{"compound": "tetragonal MgDy4S7", "space_group": "P42/mcm", "system": "antisite magnesium on the sulfur sublattice (Mg_S)", "method": "ML-DD-RSH-CAM", "remark": "further charges may be stable; 4f levels left out", "donor level (1+/0) above E_v [eV]": 1.67}
{"compound": "Al2Te2S", "space_group": "P61", "system": "Zn on Al's site", "method": "ML-DD-RSH-CAM", "remark": "further charges may be stable", "donor level (1+/0) above E_v [eV]": 0.37}
{"compound": "monoclinic Al2Ba3P4", "space_group": "C2/c", "system": "antisite aluminum on the barium sublattice (Al_Ba)", "method": "ML-HSE", "remark": "further charges may be stable", "donor level (1+/0) above E_v [eV]": 1.22}
{"compound": "LaPS", "space_group": "Pnma", "system": "Zr on S's site", "method": "ML-r2SCAN with HSE06 band edges", "remark": "further charges may be stable", "donor level (1+/0) above E_v [eV]": 0.61}
{"compound": "cubic Bi4Cu3La3", "space_group": "I-43d", "system": "native copper interstitial (Cu_i)", "method": "ML-HSE", "remark": "further charges may be stable", "donor level (1+/0) above E_v [eV]": 0.53}
{"compound": "rhombohedral BiLuTe3", "space_group": "R3m", "system": "tellurium-site vacancy (V_Te)", "method": "ML-HSE", "remark": "further charges may be stable", "donor level (1+/0) above E_v [eV]": 0.69}
{"compound": "Ca4H5(NH)(NH2)", "space_group": "Cm", "system": "Ca vacancy", "method": "ML-HSE", "remark": "further charges may be stable", "donor level (1+/0) above E_v [eV]": 1.08}
{"compound": "YSc3Pt4Sb4", "space_group": "P-43m", "system": "Sc vacancy", "method": "ML-r2SCAN+rVV10 with HSE06 band edges", "remark": "further charges may be stable", "donor level (1+/0) above E_v [eV]": 0.01}
{"compound": "cubic Ga3InP4", "space_group": "P-43m", "system": "silicon replacing gallium (Si_Ga)", "method": "ML-r2SCAN with HSE06 band edges", "remark": "further charges may be stable", "donor level (1+/0) above E_v [eV]": 2.06}
{"compound": "orthorhombic arsenic telluride", "space_group": "Cmc21", "system": "antisite tellurium on the arsenic sublattice (Te_As)", "method": "ML-DD-RSH-CAM", "remark": "further charges may be stable", "donor level (1+/0) above E_v [eV]": 0.65}
{"compound": "orthorhombic Zr2SrO5", "space_group": "Cmmm", "system": "fluorine replacing oxygen (F_O)", "method": "ML-HSE", "remark": "further charges may be stable", "donor level (1+/0) above E_v [eV]": 4.75}
{"compound": "V2MoO8", "space_group": "P1", "system": "Ni on V's site", "method": "ML-r2SCAN with HSE06 band edges", "remark": "further charges may be stable", "donor level (1+/0) above E_v [eV]": 0.96}
{"compound": "tetragonal barium copper sulfur fluoride", "space_group": "P4/nmm", "system": "sulfur-site vacancy (V_S)", "method": "ML-r2SCAN with HSE06 band edges", "remark": "further charges may be stable", "donor level (1+/0) above E_v [eV]": 0.65}
{"compound": "V2O3(SO4)2", "space_group": "C2/c", "system": "Mo on V's site", "method": "ML-HSE", "remark": "further charges may be stable", "donor level (1+/0) above E_v [eV]": 2.17}
{"compound": "orthorhombic titanium dioxide", "space_group": "Pbcn", "system": "native oxygen interstitial (O_i)", "method": "ML-DD-RSH-CAM", "remark": "further charges may be stable", "donor level (1+/0) above E_v [eV]": 1.92}
{"compound": "cubic GaIn7P8", "space_group": "F-43m", "system": "ruthenium replacing gallium (Ru_Ga)", "method": "ML-HSE", "remark": "further charges may be stable", "donor level (1+/0) above E_v [eV]": 0.54}
{"compound": "orthorhombic MoWO6", "space_group": "Amm2", "system": "iodine replacing oxygen (I_O)", "method": "ML-DD-RSH-CAM", "remark": "further charges may be stable", "donor level (1+/0) above E_v [eV]": 3.08}
{"compound": "monoclinic U3Sc3Np2Y2Te6S9", "space_group": "C2", "system": "antisite sulfur on the scandium sublattice (S_Sc)", "method": "ML-HSE", "remark": "further charges may be stable", "donor level (1+/0) above E_v [eV]": 0.22}
{"compound": "Al2O3", "space_group": "Pbcn", "system": "Gd on Al's site", "method": "ML-HSE", "remark": "further charges may be stable; 4f levels left out", "donor level (1+/0) above E_v [eV]": 0.97}
{"compound": "orthorhombic Sn7GeO16", "space_group": "Immm", "system": "phosphorus replacing germanium (P_Ge)", "method": "ML-HSE", "remark": "further charges may be stable", "donor level (1+/0) above E_v [eV]": 2.83}
{"compound": "cubic BeZn3Te4", "space_group": "P-43m", "system": "native tellurium interstitial (Te_i)", "method": "ML-r2SCAN with HSE06 band edges", "remark": "further charges may be stable", "donor level (1+/0) above E_v [eV]": 0.35}
{"compound": "CaAlF5", "space_group": "C2/c", "system": "Sr on Al's site", "method": "ML-r2SCAN with HSE06 band edges", "remark": "further charges may be stable", "donor level (1+/0) above E_v [eV]": 1.34}
{"compound": "triclinic calcium sulfide", "space_group": "P1", "system": "bromine replacing sulfur (Br_S)", "method": "ML-DD-RSH-CAM", "remark": "further charges may be stable", "donor level (1+/0) above E_v [eV]": 4.15}
{"compound": "trigonal gallium phosphate", "space_group": "P3121", "system": "nitrogen replacing oxygen (N_O)", "method": "ML-HSE", "remark": "further charges may be stable", "donor level (1+/0) above E_v [eV]": 1.37}
{"compound": "AgHg2AlS4", "space_group": "I-42m", "system": "Ag on Hg's site", "method": "ML-r2SCAN with HSE06 band edges", "remark": "further charges may be stable", "donor level (1+/0) above E_v [eV]": 0.20}
{"compound": "stannite SnBeCu2S4", "system": "antisite tin on the copper sublattice (Sn_Cu)", "method": "ML-r2SCAN with HSE06 band edges", "remark": "further charges may be stable", "donor level (1+/0) above E_v [eV]": 1.12}
{"compound": "InIrF6", "space_group": "C2/m", "system": "W on Ir's site", "method": "ML-HSE", "remark": "further charges may be stable", "donor level (1+/0) above E_v [eV]": 1.84}
{"compound": "tetragonal Mg5SeS4", "space_group": "I4/mmm", "system": "nitrogen replacing sulfur (N_S)", "method": "ML-HSE", "remark": "further charges may be stable", "donor level (1+/0) above E_v [eV]": 0.41}
{"compound": "orthorhombic CdLi2GeSe4", "space_group": "Pmn21", "system": "germanium-site vacancy (V_Ge)", "method": "ML-r2SCAN with HSE06 band edges", "remark": "further charges may be stable", "donor level (1+/0) above E_v [eV]": 1.14}
{"compound": "MgGeAs2", "space_group": "I-42d", "system": "Sb on Ge's site", "method": "ML-HSE", "remark": "further charges may be stable", "donor level (1+/0) above E_v [eV]": 1.38}
{"compound": "orthorhombic bismuth scandate", "space_group": "Pnma", "system": "oxygen-site vacancy (V_O)", "method": "ML-HSE", "remark": "further charges may be stable", "donor level (1+/0) above E_v [eV]": 2.44}
{"compound": "orthorhombic Zn7P10", "space_group": "Fdd2", "system": "germanium replacing phosphorus (Ge_P)", "method": "ML-HSE", "remark": "further charges may be stable", "donor level (1+/0) above E_v [eV]": 0.46}